Estimates, from a fitted model

# ML-estimated bulk modulus B [GPa]; ML-estimated thermal conductivity [W/(m K)]; ML-estimated formation energy [eV/at.]; ML-estimated highest zone-center phonon frequency [THz]; ML-estimated volume per atom [Å³]
CuHg2IBr5 = 16.4 0.44 -0.51 6.7 32
TeSe2 = 19.2 1.6 -0.03 6.3 28
AsScTe2 = 39.4 1.7 -0.91 7.0 27
Rb3HoIrS5 = 42.1 1.3 -1.38 11 26
B6Sb = 148 48 -0.11 31 10.1
CuWSCl = 53 3.7 -0.65 13 19.0
VLi7 = 16.8 23 0.09 12 20
Ir0.25Hf0.75 = 142 4.3 -0.63 5.9 19.9
NiSn2 = 96 52 -0.24 5.4 19.4
Pm-3m Sc0.4Zr0.4F3.6 = 52 3.5 -3.66 20 14.3
AlBAs2 = 102 70 -0.27 19 17.9
V2S2O9 = 43.8 5.0 -1.91 35 11.7
HRhO2 = 177 12 -1.01 51 8.5
Nd2MgO4 = 138 3.1 -3.53 18 13.2
Y2Ge3 = 82 9 -0.80 7.2 21
CuSeO4 (copper(II) selenate) = 54 3.1 -0.82 28 12.3
V0.57Mo0.43Te2 = 37.7 2.8 -0.33 9.0 25
Sn(CrO4)2 = 31.8 4.5 -1.61 30 14.5
Fe3MoAs5 = 131 4.3 -0.26 10 14.9
LuCu = 84 43 -0.24 4.2 19.5
SiAu = 113 34 -0.05 11 17.6
ScSiS3 = 39.2 4.4 -1.50 18 21
Gd6Hf2Zr2O17 = 155 1.6 -3.85 23 13.5
Sn0.98Ag0.02O = 34.1 4.6 -1.45 15 18.2